Machine-learning estimates, not calculations

Compound & Functional & Remark & Interfacial work of separation [J/m²] \\
\hline
W$_{2}$C(101) covered by NiAl(110) & surrogate r²SCAN+rVV10 & this method has passed no lab check, and failed one on pairs that react & 3.2 \\
P6/mmm LaGa2(10-11) on I-4 Zr3Te(101) & surrogate r²SCAN+rVV10 & - & 2.1 \\
D0a TaNi$_{3}$(001) on cubic La(111) & surrogate r²SCAN+rVV10 & - & 3.5 \\
cubic BaSnO$_{3}$(100) on cubic NaCl(100) & surrogate r²SCAN+rVV10 & - & 1 \\